Machine-learning estimates, not calculations

crystal & symmetry & case & functional & result \\
\hline
monoclinic HfO$_2$ & - & Be-F pair (Be$_{\mathrm{Hf}}$–F$_{\mathrm{O}}$) & ML-predicted HSE06 & pair binding energy (Be$_{\mathrm{Hf}}$′′ + F$_{\mathrm{O}}^{•}$ → (Be$_{\mathrm{Hf}}$–F$_{\mathrm{O}}$)′, energy cost of separating the pair) 1.17 eV \\
Si & - & P-Co pair (P$_{\mathrm{Si}}$–Co$_{\mathrm{i}}$) & ML-predicted HSE06 & pair binding energy (P$_{\mathrm{Si}}^{•}$ + Co$_{\mathrm{i}}^{×}$ + e⁻ → (P$_{\mathrm{Si}}$–Co$_{\mathrm{i}}$)$^{×}$, energy cost of separating the pair) 0.24 eV \\
ZrSiO4 & I41/amd & Ag on Zr's site next to a vacancy of Si & estimated HSE06 & pair binding energy (Ag$_{\mathrm{Zr}}^{×}$ + V$_{\mathrm{Si}}^{×}$ → (Ag$_{\mathrm{Zr}}$–V$_{\mathrm{Si}}$)$^{×}$, energy cost of separating the pair) 1.34 eV \\
beta-Ga$_2$O$_3$ & C2/m & Cl-Li pair (Cl$_{\mathrm{O}}$–Li$_{\mathrm{Ga}}$) & ML-estimated HSE06 & pair binding energy (Cl$_{\mathrm{O}}^{•}$ + Li$_{\mathrm{Ga}}^{×}$ → (Cl$_{\mathrm{O}}$–Li$_{\mathrm{Ga}}$)$^{•}$, energy cost of separating the pair) 1.2 eV \\